Neural-network predictions for real and hypothetical materials

We ran ML-r2SCAN with hybrid band edges on the a-Hf0.6Si0.4O1.22N0.52–Ge interface (remark: a learned potential made the glass; this method failed a lab check) and found that its conduction band offset (CBO, Hf0.6Si0.4O1.22N0.52 relative to Ge) is 2.5 eV. When the a-Zr0.9Si0.1O1.22P0.52–GaN interface is calculated with ML-r2SCAN with hybrid band edges (remark: a learned potential made the glass; this method failed a lab check), the conduction band offset (CBO, Zr0.9Si0.1O1.22P0.52 relative to GaN) is 0.8 eV. We ran ML-r2SCAN with hybrid band edges on the a-Hf0.6Sc0.4S1.8–GaN interface (remark: a learned potential made the glass; this method failed a lab check) and found that its conduction band offset (CBO, Hf0.6Sc0.4S1.8 relative to GaN) is 0.9 eV. We ran ML-r2SCAN with hybrid band edges on the a-Hf0.5Ca0.5O1.29N0.14–4H-SiC interface (remark: a learned potential made the glass; this method failed a lab check) and found that its conduction band offset (CBO, Hf0.5Ca0.5O1.29N0.14 relative to 4H-SiC) is 0.2 eV. When the a-AlO0.91N0.39–InGaAs2 interface is calculated with ML-r2SCAN with hybrid band edges (remark: a learned potential made the glass; this method failed a lab check), the conduction band offset (CBO, Al1O0.91N0.39 relative to InGaAs2) is 2.6 eV. We ran ML-r2SCAN with hybrid band edges on the a-Al0.5P0.5O1.22N0.52–4H-SiC interface (remark: a learned potential made the glass; this method failed a lab check) and found that its conduction band offset (CBO, Al0.5P0.5O1.22N0.52 relative to 4H-SiC) is 2.3 eV. When amorphous Ta0.8Zr0.2O2.4 on monolayer WS2 is calculated with ML-r2SCAN with hybrid band edges (remark: a learned potential made the glass; this method failed a lab check), the conduction band offset (CBO, Ta0.8Zr0.2O2.4 relative to WS2) is 0.8 eV. When the a-Si0.8Hf0.2O1.45N0.36–Ge interface is calculated with ML-r2SCAN with hybrid band edges, after melting in r2SCAN (remark: this method failed a lab check), the conduction band offset (CBO, Si0.8Hf0.2O1.45N0.36 relative to Ge) is 3.6 eV. We ran ML-r2SCAN with hybrid band edges on amorphous Ta0.7B0.3O2.2 on monolayer WSe2 (remark: a learned potential made the glass; this method failed a lab check) and found that its conduction band offset (CBO, Ta0.7B0.3O2.2 relative to WSe2) is 0.3 eV. We ran ML-r2SCAN with hybrid band edges on the a-Ga0.7Hf0.3ON0.43–4H-SiC interface (remark: a learned potential made the glass; this method failed a lab check) and found that its conduction band offset (CBO, Ga0.7Hf0.3O1N0.43 relative to 4H-SiC) is -0.5 eV. When the a-Sr0.6La0.4O1.2–4H-SiC interface is calculated with ML-r2SCAN with hybrid band edges (remark: a learned potential made the glass; this method failed a lab check), the conduction band offset (CBO, Sr0.6La0.4O1.2 relative to 4H-SiC) is -0.5 eV. We ran ML-r2SCAN with hybrid band edges on the a-Y0.9Zr0.1O1.55–GaSb interface (remark: a learned potential made the glass; this method failed a lab check) and found that its conduction band offset (CBO, Y0.9Zr0.1O1.55 relative to GaSb) is 2.1 eV. When amorphous Al0.8Si0.2N1.07 on Si is calculated with ML-r2SCAN with hybrid band edges (remark: a learned potential made the glass; this method failed a lab check), the conduction band offset (CBO, Al0.8Si0.2N1.07 relative to Si) is 1.0 eV. When amorphous Ge0.7Si0.3O2 on Ge7Sn is calculated with ML-r2SCAN with hybrid band edges (remark: a learned potential made the glass; this method failed a lab check), the conduction band offset (CBO, Ge0.7Si0.3O2 relative to Ge7Sn) is 2.5 eV. When the a-Zn0.9Ga0.1O1.05–GaN interface is calculated with ML-r2SCAN with hybrid band edges (remark: a learned potential made the glass; this method failed a lab check), the conduction band offset (CBO, Zn0.9Ga0.1O1.05 relative to GaN) is -0.6 eV. We ran ML-r2SCAN with hybrid band edges on the a-Ta0.6Ti0.4O1.5–Ge interface (remark: a learned potential made the glass; this method failed a lab check) and found that its conduction band offset (CBO, Ta0.6Ti0.4O1.5 relative to Ge) is 1.4 eV.